The numbers that follow are not calculations or measurements: all are machine-learned estimates of what the specified method would give. Some random noise has been added.

The short answer is that the ML-estimated HSE06 neutral-pair binding energy (positive when the pair is more stable than its separate neutral parts) for Cl on the C sublattice and the Mn_i defect in adjacent positions in the SiC (P63mc) lattice is 1.69 eV.
Turning to a single Pd interstitial next to the Li-on-Zn substitution in ZnO (P63mc) (remark: all defects neutral), the ML-estimated HSE06 binding energy amounts to about 3.0 eV.
Here the pair stabilization energy (energy saved by combining two neutral defects into a neutral complex) for the nearest-neighbour configuration of the Pd interstitial and the H_i defect in SrTiO3 (I4/mcm) is given by ML-estimated HSE06 as 1.1 eV.
The ML-estimated HSE06 data give the defect binding energy (pair and separate parts all uncharged, positive means bound) for a vacant Ti site and vanadium at a site normally held by Ti on neighbouring sites in rutile TiO2 as 3.22 eV.
The ML-estimated HSE06 defect-pair binding energy for the nearest-neighbour configuration of the O monovacancy and Hf substituting for Mg in MgO (Fm-3m) (remark: all defects neutral) is 1.67 eV.
According to ML-estimated HSE06, the complex binding energy (sum of the two neutral formation energies minus that of the neutral pair) for Ru at a site normally held by Ce with Sr occupying one Ce site as its nearest neighbour in CeO2 (Fm-3m) equals about 0.3 eV.
Our ML-estimated HSE06 estimate of the binding energy for the H_N substitutional defect adjacent to Fe at an interstitial site in Si3N4 (P63/m) (remark: all defects neutral) is 4.36 eV.
Density functional theory with ML-estimated HSE06 puts the binding energy (energy released when two neutral defects form a neutral pair) for the Se-on-O substitution in the first coordination shell of Co occupying one Hf site in polar orthorhombic HfO2 at 2.0 eV.
Within ML-estimated HSE06, the pair binding energy (neutral charge states, negative if unbound) for the first-neighbour pair formed by N occupying one As site and a single Ge atom replacing Al in AlAs comes to 0.1 eV.
